Estimated by a model fitted to DFT

{"formula": "InGaAs2 (001) [zincblende (100)] with a RbO (001) overlayer", "xc": "surrogate r2SCAN+rVV10", "work of separation [J m-2]": 0.41}